Crystal; Symmetry; Theory; Highest longitudinal phonon frequency at gamma [cm-1]
Zn3SrSe4; I-42m, No. 121; ML-r2SCAN meta-GGA; 243
BiCd2Ca3SbO8; Pma2, No. 28; ML-r2SCAN meta-GGA; 658
GaCa3BaH11; P1, No. 1; ML-r2SCAN meta-GGA; 1590
schafarzikite-type CoAs2O4; -; ML-r2SCAN+U; 807
HfBiSbO6; P-31c, No. 163; ML-r2SCAN meta-GGA; 691
Na2TeO2F4; P21/c, No. 14; ML-r2SCAN meta-GGA; 855
La3Bi5O12; P42212; ML-r2SCAN+U; 633
MnMg3Se4; I-42m, No. 121; ML-r2SCAN meta-GGA; 323
In10Ga5Ni2Te12Au3Se8; P-1, No. 2; ML-r2SCAN+rVV10; 252
Ag12Cu3MgI17; Pnc2, No. 30; ML-r2SCAN+rVV10; 244
yttrium chloride; R-3, No. 148; ML-r2SCAN+U+rVV10; 322
PbNiTi; F-43m, No. 216; ML-r2SCAN meta-GGA; 263
BiMoO4F; C2/m; ML-r2SCAN meta-GGA; 976
Si3BiAsPbO7; P21/m, No. 11; ML-r2SCAN meta-GGA; 1084
FeCuLaBaS5; P4mm, No. 99; ML-r2SCAN+U; 386
SnSc2CaO6; R3, No. 146; ML-r2SCAN meta-GGA; 686
Bi2Si2O7; P-1, No. 2; ML-r2SCAN meta-GGA; 1106
In2O5C; Pbam, No. 55; ML-r2SCAN+U; 1595
RbNaCuSi4O10; P-1; ML-r2SCAN meta-GGA; 1217
GaScOTe2; P21, No. 4; ML-r2SCAN meta-GGA; 619
Ba5MnTe7Se2; P31m; ML-r2SCAN+rVV10; 207
Li2HgSiSe3S; Cm; ML-r2SCAN+rVV10; 536
KP4N7; Pnma; ML-r2SCAN meta-GGA; 1414
Y2SO2; Immm; ML-r2SCAN+rVV10; 620